Machine-learning estimates, not calculations

Formula; Space group; System; Method; Remark; Transition level ε(0/-1) measured from the VBM [eV]
monoclinic HfO2; P21/c; Cd on Hf's site next to Si on Hf's site; surrogate hybrid DFT (HSE06); shallow levels aren't counted; 1.26